Estimates, from a fitted model

Columns: ML-estimated Debye temperature [K]; ML-estimated Knoop hardness [GPa]; ML-estimated elastic modulus [GPa]; ML-estimated highest Γ-point phonon frequency [wavenumbers]
LaRe, 160 3.04 70 190
BiSn4, 150 0.84 42.7 120
NbAl4P12, 540 8.2 154 500
BaCr2P2, 350 4.53 103 360
Ba0.9Sr0.1Sn3, 190 1.30 43.9 150
Sc0.33Ti0.67, 360 2.02 95 250
Mg2.98Y0.02Sb2, 230 0.61 40.2 250
LaAl2Ge5, 290 3.60 88 320
Al7Ni2Te2 [Imm2], 350 4.92 102 350
Ga0.92Fe0.08P, 410 8.0 123 380
Mo5SiC2, 500 11.9 342 670
Li2SiPd3 [P4_332], 260 5.5 97 470
LaMn1.95Fe0.05CN, 410 8.2 184 760
Sr2ZnP2, 310 4.20 77 290
SrBa0.1Ca0.9Sb, 230 2.15 57 210
La3Ni4O3, 280 5.8 99 440